# Machine-learning estimates for possibly hypothetical materials (not simulated directly)

[ML-r2SCAN+rVV10] GeSb2Te4 (0001) [R-3m] with a NbAu2 (11-20) [P6/mmm] overlayer: minimum interfacial distance = 2.7 Å
[ML-r2SCAN+rVV10] Gd3BiO3 (001) [C2/m] with a FeAl6 (001) [Cmcm] overlayer: minimum interfacial distance = 1.9 Å
[ML-r2SCAN+rVV10] PbZrO3 (100) [Pbam] with a TaN (11-20) [P-62m] overlayer: minimum interfacial distance = 2.0 Å
[ML-r2SCAN+rVV10] LaSn3 (100) [Pm-3m] with a Li3Sb (110) [Fm-3m] overlayer: minimum interfacial distance = 2.8 Å
[ML-r2SCAN+rVV10] CdSe (10-10) [P63mc] with a Li2Se (111) [Fm-3m] overlayer: minimum interfacial distance = 2.5 Å
[ML-r2SCAN+rVV10] Cu (100) [Fm-3m] with a MgO (100) [Fm-3m] overlayer, fit 4: minimum interfacial distance = 2.2 Å
[ML-r2SCAN+rVV10] Pm-3m YAg(110) on Fm-3m Ag(111): minimum interfacial distance = 2.8 Å
[ML-r2SCAN+rVV10] BeP2 (001) [P43212] with a Zn3Mo2O9 (101) [P21/m] overlayer, fit 2: minimum interfacial distance = 1.7 Å